Estimated by a model fitted to DFT

Pm-3m HoHg(110) on R3c Ag3AsSe3(11-20) by estimated r²SCAN+rVV10 (remark: this method failed a lab check: work of separation) -> work of separation W_sep 2 J/m2
B2 TmTl(110) on cubic Laves phase LuIr2(110) by estimated r²SCAN+rVV10 -> work of separation W_sep 3.51 J/m2
hexagonal WC(10-10) on B1 ThSe(100) by estimated r²SCAN+rVV10 -> work of separation W_sep 3.42 J/m2
cubic MgPd(111) on tetragonal CsAgO(110) by estimated r²SCAN+rVV10 (remark: this method failed a lab check: work of separation) -> work of separation W_sep 1.02 J/m2
tetragonal HfSiS(001) on cubic ZrIr3(110) by estimated r²SCAN+rVV10 -> work of separation W_sep 2.14 J/m2
TaN(10-11) (P-6m2) on hexagonal Pt2B(0001) by estimated r²SCAN+rVV10 -> work of separation W_sep 4.64 J/m2
fcc Cu(111) on A15 Nb3Te(111) by estimated r²SCAN+rVV10 -> work of separation W_sep 3.31 J/m2
hexagonal TiSe(10-10) on cubic RbI(100) by estimated r²SCAN+rVV10 (remark: this method failed a lab check: work of separation) -> work of separation W_sep 0.17 J/m2
hexagonal TiB2(0001) on cubic Fe(111) by estimated r²SCAN+rVV10 -> work of separation W_sep 4.9 J/m2
cubic NaF(100) on C-type Lu2Si2O7(010) by estimated r²SCAN+rVV10 -> work of separation W_sep 0.98 J/m2
Ti(0001) on LiTaO3(10−10) (lithium niobate structure) by estimated r²SCAN+rVV10 (remark: this method failed a lab check: a work of adhesion's change between two substrates) -> work of separation W_sep 2.76 J/m2
orthorhombic Hf3AlN(021) on tetragonal CuGaSe2(101) by estimated r²SCAN+rVV10 (remark: this method failed a lab check: work of separation) -> work of separation W_sep 2.3 J/m2
Cmmm Nb5B6(010) on Pm-3m PrHg(110) by estimated r²SCAN+rVV10 -> work of separation W_sep 2.9 J/m2
rhombohedral Y2C(10-14) on cubic NiAl(110) by estimated r²SCAN+rVV10 -> work of separation W_sep 2.24 J/m2
tetragonal BaTiO3(110) on tetragonal Cu2S(100) by estimated r²SCAN+rVV10 -> work of separation W_sep 0.69 J/m2
Pm-3m Pd3Sn(100) on Pm-3m Na3OCl(100) by estimated r²SCAN+rVV10 (remark: this method failed a lab check: work of separation) -> work of separation W_sep 1.3 J/m2
rhombohedral MgAl2Se4(0001) on quartz-type AlAsO4(0001) by estimated r²SCAN+rVV10 -> work of separation W_sep 0.28 J/m2
P6/mmm ScB2(10-11) on Pm-3m KZnF3(110) by estimated r²SCAN+rVV10 (remark: this method failed a lab check: work of separation) -> work of separation W_sep 1.6 J/m2
Pnma YCuS2(100) on I4/m Ba2CaWO6(110) by estimated r²SCAN+rVV10 -> work of separation W_sep 1.06 J/m2
rhombohedral RbLuO2(0001) on palmierite-type Sr3V2O8(0001) by estimated r²SCAN+rVV10 -> work of separation W_sep 0.56 J/m2
hexagonal CaP(10-10) on cubic Mg2Ge(110) by estimated r²SCAN+rVV10 -> work of separation W_sep 1.37 J/m2
Pca21 CoAsS(010) on P63mc PbI2(0001) by estimated r²SCAN+rVV10 -> work of separation W_sep 0.26 J/m2
tetragonal NbPd3(001) on tetragonal Pt2Si(100) by estimated r²SCAN+rVV10 -> work of separation W_sep 4.05 J/m2
orthorhombic RuB2(100) on cubic Fe(110) by estimated r²SCAN+rVV10 -> work of separation W_sep 4.24 J/m2
orthorhombic BaAg2(011) on orthorhombic Ba2ZnAs2(010) by estimated r²SCAN+rVV10 (remark: this method failed a lab check: work of separation) -> work of separation W_sep 0.68 J/m2
cubic Cs2PbCl6(110) on cubic CuI(110) by estimated r²SCAN+rVV10 -> work of separation W_sep 0.49 J/m2
tetragonal Pd4S(001) on γ-Ni(111) by estimated r²SCAN+rVV10 -> work of separation W_sep 3.34 J/m2
cubic YMg(100) on cubic Co2MnSi(211) by estimated r²SCAN+rVV10 -> work of separation W_sep 3.39 J/m2
rock-salt NbN(100) on tetragonal CdZnTe2(100) [zincblende (110)] by estimated r²SCAN+rVV10 (remark: this method failed a lab check: work of separation) -> work of separation W_sep 0.69 J/m2
orthorhombic ScSi(111) on face-centered cubic Pb(100) by estimated r²SCAN+rVV10 -> work of separation W_sep 1.17 J/m2
rhombohedral Ti2O3(0001) on cubic VH2(111) by estimated r²SCAN+rVV10 -> work of separation W_sep 2.11 J/m2
orthorhombic Y3Ge5(001) on hexagonal TaB2(0001) by estimated r²SCAN+rVV10 -> work of separation W_sep 3.49 J/m2